Crystal & Space group & System & Functional & Remark & Result \\
\hline
RbIn8Sn2I16Br5 & C2/m & - & ML-r2SCAN+rVV10 & - & conduction-band effective mass 0.62 m0 \\
Rh3W3Mo & P-1 & - & ML-r2SCAN meta-GGA & - & formation enthalpy -0.12 eV atom⁻¹ \\
1L-SnS/CoSi$_2$(110) & - & - & ML-r2SCAN+rVV10 with HSE06 band edges & this method failed a lab check & E$_c$ − E$_F$ at the interface 1.10 eV \\
Tl$_4$MnCl$_6$ (thallium manganese chloride) & P4/mnc & (210) facet & an ML model of the study of adsorption in HSE06 (starting from r2SCAN's structures) & - & hybrid-DFT (HSE06) adsorption energy for *H 1.41 eV \\
1L-BiOCl/TiSe$_2$ & - & - & ML-r2SCAN+rVV10 & - & unrelaxed W$_{sep}$ 0.22 J/m^2 \\
RaHfN2 & Cmce & (001) surface & ML-r2SCAN meta-GGA & - & VBM depth below vacuum 2.54 eV \\
amorphous Ir85Co15 oxide & - & - & ML-r2SCAN+rVV10 & a learned potential made the glass & ΔE$_f$ -1.22 eV atom⁻¹ \\
TiN(001) on BaO(110) (rock salt structure) & - & - & ML-r2SCAN+rVV10 with HSE06 band edges & - & E$_c$ − E$_F$ at the interface -0.05 eV \\